Approximate values from a learned model for real and hypothetical materials.

Ge12S65Se23 glass
functional: ML-DFT-r2SCAN
remark: a learned potential made the glass
static relative permittivity: 5.5

SiO2-SrO-La2O3 glass (28.1 mol% SrO and 4.2 mol% La2O3, balance SiO2)
functional: ML-DFT-r2SCAN
remark: a learned potential made the glass
static relative permittivity: 8

Ge37S47Te16 glass
functional: ML-DFT-r2SCAN
remark: a learned potential made the glass
static relative permittivity: 11

amorphous Sn30Y25In23S22 oxide
functional: ML-DFT-r2SCAN
remark: a learned potential made the glass
static relative permittivity: 13

S77Te23 glass
functional: ML-DFT-r2SCAN
remark: a learned potential made the glass
static relative permittivity: 10

LaOxNy glass (N/(N+O) = 0.77)
functional: ML-DFT-r2SCAN
remark: a learned potential made the glass
static relative permittivity: 28

amorphous Hf80Sn13Si7 oxide
functional: ML-DFT-r2SCAN
remark: a learned potential made the glass
static relative permittivity: 17

amorphous Nb52Al37B11 oxide
functional: ML-DFT-r2SCAN
remark: a learned potential made the glass
static relative permittivity: 14